C₄H₃KN₂O₄ (C2/c, No. 15) was studied in ML-r²SCAN+rVV10, where its hole effective mass equals 11.3 m0.
Within ML-r²SCAN+U, Na₃ZrO₄ (sodium zirconium oxide) (P2₁, No. 4) is found to have a hole effective mass of 9.1 m0.
KGe₃As₃ (Pnma, No. 62) was studied in ML-r2SCAN meta-GGA, where its hole effective mass equals 0.70 m0.
Within ML-r²SCAN+U, Li₃TlMn₂O₆ (lithium thallium manganese oxide) (C2, No. 5) is found to have a hole effective mass of 4.3 m0.
AcNdRe₄I₂O₁₆ (Cm, No. 8) was studied in ML-r2SCAN meta-GGA, where its hole effective mass equals 10.1 m0.
Within ML-r2SCAN meta-GGA, Tl₆TeO₁₂ (P2₁, No. 4) is found to have a hole effective mass of 5.0 m0.
AgPbRhF₆ (silver lead rhodium fluoride) (P4₂nm, No. 102) was studied in ML-r2SCAN meta-GGA, where its hole effective mass equals 10.9 m0.
Within ML-r2SCAN meta-GGA, CaP₆N₁₂H₄ (Fmm2, No. 42) is found to have a hole effective mass of 3.7 m0.
Cs2BaCeSe4 (P2/m) was studied in ML-r²SCAN+rVV10, where its hole effective mass equals 1.25 m0.
SrNb2O6 (C2/c) was studied in ML-r²SCAN+rVV10, without spin-orbit coupling, averaged at 300 K, over all directions, where its direction-averaged hole mass equals 2.66 m0.
Within ML-r²SCAN+rVV10, Na₃Ba₂CaAs₂P (Amm2, No. 38) is found to have a hole effective mass of 0.52 m0.
Within ML-r2SCAN meta-GGA, CsNbO₂(SO₄) (Imm2, No. 44) is found to have a hole effective mass of 7.0 m0.
Within ML-r²SCAN+rVV10, ThSe₂Br₂ (C2/m, No. 12) is found to have a hole effective mass of 2.14 m0.
Within ML-r²SCAN+rVV10, Zn4TeSe3 (R3m) is found to have a hole effective mass of 0.51 m0.
Within ML-HSE06 with spin-orbit coupling where it matters, averaged at 300 K, over all directions, Ag₂CdSiSe₂Te₂ (Pc, No. 7) (carriers: holes) is found to have an average effective mass of holes with the HSE06 hybrid functional of 0.65 m0.
Within ML-r2SCAN meta-GGA, Te₂Pd₃WO₉ (P2₁/m, No. 11) is found to have a hole effective mass of 2.65 m0.